Machine-learning estimates, not calculations

Q: What does ML-hybrid DFT (HSE06) give for a sulfur-for-carbon substitution paired with vanadium at an interstitial site in 4H-SiC [P63mc, no. 186] (remark: shallow levels aren't counted)?
A: The transition level above valence band (+1/0) is 2.79 eV.

Task: estimate the estimated HSE06 result for the Sn-on-Hf substitution in the first coordination shell of the N-on-O substitution in polar orthorhombic HfO2 [Pca21] (remark: shallow levels aren't counted).
Answer: transition level above valence band (+5/+3) 1.04 eV

Q: What does ML-HSE06 hybrid DFT give for fluorine substituting for oxygen adjacent to an interstitial vanadium atom in theta-Al<sub>2</sub>O<sub>3</sub> (remark: shallow levels aren't counted)?
A: The (0/−) defect level above the top of the valence band is 5.86 eV.

Q: What does ML-estimated HSE06 give for an interstitial Fe atom next to N at a site normally held by O in α-quartz SiO2 (remark: shallow levels aren't counted)?
A: The +2/+1 charge-state transition energy above the VBM is 0.59 eV.

Q: What does ML-predicted HSE06 give for the C_N-Ca_Si complex in β-Si3N4 (remark: shallow levels aren't counted)?
A: The -2/-3 charge-state transition energy above the VBM is 3.87 eV.

Task: estimate the ML-HSE06 result for an extra C atom between lattice sites paired with Al occupying one Ti site at nearest-neighbour distance in tetragonal SrTiO3 (remark: shallow levels aren't counted).
Answer: 0/-1 level, VBM-referenced 2.97 eV

Q: What does ML-HSE06 give for an Al interstitial beside Se substituting for O in rhombohedral perovskite LaAlO3 (remark: shallow levels aren't counted)?
A: The E(+3/+1) − E_VBM is 4.42 eV.